## Na2Si3H12C3N14O4 (space group P-1), C self-interstitial
ML-HSE06 results
remark: further charges may be stable
(0/-) acceptor level above the valence band: 3.83 eV

## iridium (Ir) (space group Fm-3m), dilute solid solution of antimony
ML-r2SCAN results
solution energy referenced to the solute's elemental chemical potential: 1.31 eV

## RuFeO4 (space group P2_12_12), (011) facet, from the bulk band edges
ML-HSE06 results
IP: 7.43 eV

## TlZnRhF6 (space group Pbam)
ML-r2SCAN results
estimated bandgap: 2.02 eV

## Mo-terminated Mo3Si(001) (A15 type) with a Ga(010) overlayer
ML-r2SCAN+rVV10 results
remark: this method failed a lab check
interface separation energy: 2.94 J/m²

## In0.9375Ga0.0625As0.9375Sb0.0625/Al0.125Ga0.875Sb interface, (001) orientation, at the in-plane lattice constant of InP
ML-HSE06+SOC results
remark: this method failed a lab check
conduction band lineup (Al0.125Ga0.875Sb measured from In0.9375Ga0.0625As0.9375Sb0.0625): 1.06 eV

## TiSi2(010) (C54 structure) with a Fe(110) overlayer
ML-r2SCAN+rVV10 results
remark: this method failed a lab check
interface separation energy: 3.91 J/m²

## GaAs0.25Sb0.75/In0.6875Al0.25Ga0.0625As0.9375P0.0625 on AlAs0.5625Sb0.4375(001)
ML-HSE06+SOC results
remark: this method failed a lab check
valence band lineup (GaAs0.25Sb0.75 measured from In0.6875Al0.25Ga0.0625As0.9375P0.0625): 0.75 eV

## Se0.33S0.32Sb0.25Ge0.1 glass
an ML model of a learned potential results
volumetric mass density: 4.19 g cm⁻³

## CrRbF6 (space group R-3)
ML-r2SCAN+U results
electron effective mass m*: 16.4 m_e

## lutetium orthoniobate (LuNbO4) (space group I4_1/amd)
ML-r2SCAN results
r2SCAN-BTE orientationally averaged lattice thermal conductivity at room temperature in the isotopically pure limit: 4.6 W/mK

## GaLi3P2 (space group I-42d), (110) facet
ML-r2SCAN results
IP: 4.32 eV